# Estimates from a network trained on simulations for known or invented materials (not first-principles results)

| Crystal | Symmetry | System | Functional | Remark | Result |
|---|---|---|---|---|---|
| orthorhombic RaInAl2As3Se | Pmm2, #25 | temperature: 300 | ML-r2SCAN | - | mean lattice thermal conductivity with one isotope of each element at 300 K by the Boltzmann equation in r2SCAN 3.15 W/(m K) |
| amorphous Si69Ta21La10 oxynitride with 39% N | - | - | ML-HSE06 | a learned potential made the glass | predicted gap with tail states 3.53 eV |
| two-layer V2Te5 slab | - | - | ML-r²SCAN+rVV10 | this method failed a lab check | work of separation 0.350 J/m² |
| amorphous Zr0.55Y0.45OxNy (N/(N+O) = 0.42) | - | - | ML-r²SCAN+rVV10 | a learned potential made the glass | Young's modulus 126 GPa |
| triclinic TaP4Se10F5 | P-1, #2 | - | ML-r²SCAN+rVV10 | - | hole mass 2.36 m_e |
| rhombohedral Zn4Co3GaO8 | R3, #146 | - | ML-r²SCAN+U | - | shear modulus 40.8 GPa |
| PbHf0.25Ge0.75O3/La0.5Bi0.5AlO3 on SrTiO3(001) | - | - | an ML model of a dielectric-dependent hybrid with spin–orbit coupling | this method failed a lab check | electron barrier from the first layer into the second 0.59 eV |
| monoclinic Tb5NiSnSe2S5 | Cm, #8 | - | ML-r²SCAN+rVV10 | 4f levels left out | predicted band gap 0.10 eV |
| amorphous Bi35N30Ta26Nb9 oxide | - | - | ML-r²SCAN+rVV10 | a learned potential made the glass | density 6.83 g/cm³ |
| Ti5Si3/GaN(000-1) | - | - | ML-r²SCAN with HSE06 band edges | this method failed a lab check | electron barrier 0.80 eV |
| orthorhombic O6Au5Y | Cmmm, #65 | - | ML-r2SCAN | - | formation energy -0.85 eV/atom |
| triclinic Cu2BeGeSeS3 | P1, #1 | - | ML-r2SCAN | - | static dielectric constant 10.2 |
| interface between W3Cd and ZrO2 | - | - | ML-r2SCAN | a learned potential made the glass; this method failed a lab check | effective work function 3.98 eV |
| monoclinic HfI4 | C2/c, #15 | point defect Te_{I} | an ML model of the study of a defect (r²SCAN+rVV10, against HSE06's band edges) | further charges may be stable | defect's formation energy in mid-gap, under the growth that favours it 0.97 eV |
| orthorhombic Zn2Co4IrPd | Amm2, #38 | - | ML-r2SCAN | - | bulk modulus 184 GPa |
| orthorhombic RbYZnS3 | Cmcm, #63 | - | ML-r²SCAN+rVV10 | - | mean electron effective mass 0.70 m_e |
| interface of GaAs0.75Sb0.25 with Al0.5Ga0.5P, strained to GaAs (001) | - | - | ML-HSE06 with spin–orbit coupling | this method failed a lab check | electron barrier from the first layer into the second -0.14 eV |
| tetragonal Y2Ti2O5Se2 | I4/mmm, #139 | T/K = 300 | ML-r2SCAN | - | isotopically pure lattice thermal conductivity 6.0 W/(m K) |
| rhombohedral Hf2ZrNbWC5 | R3m, #160 | neutral point defect V_{C}, carbon-rich environment | ML-r2SCAN | - | formation energy 0.11 eV |
| TlBrF | Fmm2 | - | ML-HSEsol | - | static dielectric constant 13.2 |
| monoclinic NaZnVS4 | P2_1/m, #11 | - | ML-r²SCAN+rVV10 | - | hole mass 1.20 m_e |
| NiP2TeO9 | Pnma | - | ML-r²SCAN+U | - | predicted band gap 2.27 eV |
| monoclinic Sb2P | C2/m, #12 | - | ML-HSE06 | - | predicted band gap 0.00 eV |
| Tm2NiAl3 | P63/mmc | (11-20) surface | ML-PBEsol | - | surface energy 1.59 J/m2 |
| InGaAs2 with an Y0.6Lu0.4O1.5 overlayer | - | - | ML-r²SCAN with hybrid band edges | a learned potential made the glass; this method failed a lab check | electron barrier 2.58 eV |
| cubic Li(111) deposited on hexagonal GaN(10-10) | - | - | ML-r²SCAN+rVV10 | this method failed a lab check | work of separation 2.14 J/m² |
| hexagonal Cr2GaC | P6_3/mmc, #194 | - | ML-r²SCAN, quasi-harmonic to first order | - | mean linear thermal expansion at 300 K by r2SCAN 9.5 10⁻⁶/K |
| tetragonal Sr2La2CuTi3O12 | P4_2/mnm, #136 | - | ML-r2SCAN | - | predicted band gap 0.56 eV |
| tetragonal NbGa3(001) deposited on orthorhombic Cs2S(100) | - | - | ML-r²SCAN+rVV10 | this method failed a lab check | work of separation 0.41 J/m² |
| orthorhombic In12Ga4Rh2O15 | Pmn2_1, #31 | - | ML-r2SCAN | - | static dielectric constant 17.9 |
| interface of SrHfO3 with PbZr0.75Ti0.25O3, strained to SrHfO3 (001) | - | - | an ML model of a dielectric-dependent hybrid with spin–orbit coupling | this method failed a lab check | hole barrier from the first layer into the second -1.35 eV |
| rhombohedral AgW6S8(01-12) | R-3, #148 | - | ML-r2SCAN | - | surface energy 0.59 J/m2 |